Estimates, from a fitted model

For each compound: ML-estimated lattice constant a [Å]; ML-estimated thermal conductivity k [W/(m K)]; ML-estimated shear modulus [GPa]
Sc2GeB2Ir5 (P4/mbm) | 9.1 16.5 120
Sc2Gd3Nd3O12 (Ia-3d) | 11.7 2.48 73
AgFeNd (P-62m) | 7.2 6.9 23
Nb3TaCaO11 (P6322) | 6.20 2.21 53
Pd5SnSb (P4/mmm) | 4.05 26.2 44
CdNa4P2 (R-3m) | 5.01 2.14 13
AgZnPSe4 (I-4) | 5.94 0.85 19
Al8Ta4Ho (I4/mmm) | 6.18 18.7 90
Sr3Co2Br2O5 (I4/mmm) | 3.87 2.42 38
CuTiSiP (P4/nmm) | 3.43 22.6 90
ScClO (R-3m) | 3.60 8.7 27
ScFeCoSi (F-43m) | 5.97 14.2 110
MnSb2Al (Fm-3m) | 5.66 13.5 27
BiCl (I41/amd) | 4.79 2.09 7.9
Cr5Bi2F21 (P41212) | 5.75 1.29 33
CdS0.72Te0.28 (F-43m) | 6.08 3.62 17